Approximate values: calculated results with some random noise added.

The approximate HSE06 number for the migration barrier (within the (1 0 0) plane) of Al migration by the interstitial mechanism in HfO2 (P21/c, monoclinic, charge +3) is about 2.24 eV.
The entry for Zr on La's site next to a vacancy of O in hexagonal La2O3 (P-3m1) records the approximate r2SCAN binding energy (positive if they attract) (Zr_La(-1) + v_O(-2) → Zr_La–v_O(-3)) as 0.76 eV.
In approximate HSE06, the binding energy (positive if they attract) (C_Si(0) + Cl_i(+1) → C_Si–Cl_i(+1)) associated with a pair made of a C substitutional and a Cl interstitial (C_Si–Cl_i) in Si (elemental silicon) is about 0.22 eV.
With exchange and correlation described by approximate r²SCAN with hybrid band edges, the hole barrier for the a-Al0.9P0.1O1.6/Ge insulator-semiconductor interface (remark: a learned potential made the glass; this method failed its lab check) is 4.61 eV.
The value we adopt for the approximate r²SCAN+rVV10 unrelaxed work of separation of the HfTe2/1L-HfSe2 contact is about 0.63 J/m².
For CoAl(110)/KBr(110) (rock salt structure) (remark: this method failed a lab check: a work of adhesion's change between two substrates), we find the approximate r²SCAN+rVV10 work of separation to be about 1.19 J/m².
In the case of Cmcm Fe3Al2Si4(001) on Pmc21 AlGaN2(010) [wurtzite (10-10)] (remark: this method failed a lab check: a barrier's change between two metals on one substrate), the electron barrier from approximate r²SCAN+rVV10 with HSE06 band edges is 1.9 eV.
For Sc in place of Al or Ga at the interface of AlN on GaN(0001) (0.71×10¹⁴ per cm²), the segregation energy (from the interior of GaN) at the approximate r2SCAN level of theory is -0.26 eV.
The entry for Ga for Ge in plane 4 (site 3, with 2 Ge and 2 Si as neighbours) at a contact of amorphous Ti0.50(Si,Ge)0.50 on Si0.5Ge0.5, sample 1 records the approximate r²SCAN (VASP, unrelaxed, k points: 2) segregation energy from the bulk as -0.26 eV.
Approximate HSE06 puts the binding energy (positive if they attract) (between neutral defects) for a pair made of a Zn substitutional on Ga and a Li interstitial (Zn_Ga–Li_i) in GaN (gallium mononitride) at about 3.3 eV.
Within the approximate HSE06 approximation, the binding energy (positive if they attract) (between neutral defects) for Ge on La's site next to Ge on La's site in hexagonal La2O3 (P-3m1) takes the value 2.01 eV.
The approximate HSE06 number for the binding energy (positive if they attract) (between neutral defects) of B on Al's site next to Hf on Al's site in wurtzite AlN (P63mc) is about 0.6 eV.
Checked the approximate PBE0 transition level above valence band (-1/-3) for a pair made of a Zn-on-Ga antisite and a Ga monovacancy (Zn_Ga–V_Ga) in InGaZnO4 (indium gallium zinc oxide) (P2/m, monoclinic, atomically ordered alloy) (remark: the host may rearrange around Zn_Ga–v_Ga(-1)) and got 2.81 eV.
For the hole barrier from the first layer into the second of the junction between In0.3125Al0.6875As and AlAs0.5Sb0.5 grown on InP(001), approximate HSE06+SOC yields -0.1 eV.
